Surrogate-model predictions

Compound, Theory, Work of separation [J/m²]
film of cubic TbHg(110) on cubic TiC(100), estimated r2SCAN+rVV10, 2.34